Estimated by a model fitted to DFT

estimated r2SCAN+rVV10 gives B2 HoMg(100)/tetragonal Ga2AsP(001) [zincblende (100)] (remark: this method failed a lab check: work of separation) a work of separation per unit area of 2.9 J/m^2.
estimated r2SCAN+rVV10 gives monoclinic Te2O5(100)/cubic CdTe(111)A a work of separation per unit area of 1 J/m^2.
estimated r2SCAN+rVV10 gives β-MoTe2(001)/fcc Au(100) a work of separation per unit area of 1 J/m^2.
estimated r2SCAN+rVV10 gives cubic MgAg(111)/rhombohedral Y2C(0001) a work of separation per unit area of 2 J/m^2.
estimated r2SCAN+rVV10 gives pyrite-type PdAs2(100)/cubic TiNiSn(110) (remark: this method failed a lab check: work of separation) a work of separation per unit area of 2.6 J/m^2.
estimated r2SCAN+rVV10 predicts that cubic RbCl(100)/cubic Y2Ti2O7(100) has a work of separation per unit area of 0.6 J/m^2.
estimated r2SCAN+rVV10 predicts that rhombohedral MgTiO3(0001)/hexagonal AcCl3(10-10) has a work of separation per unit area of 0.5 J/m^2.
estimated r2SCAN+rVV10 predicts that hexagonal Be(0001)/orthorhombic Ir2Si(001) has a work of separation per unit area of 3.7 J/m^2.